Estimates for ideal, clean interfaces

Fm-3m YH2 (111)/I4/mcm Zr2Si (211) stack by surrogate r2SCAN+rVV10 => work of separation per unit area 1.86 J m-2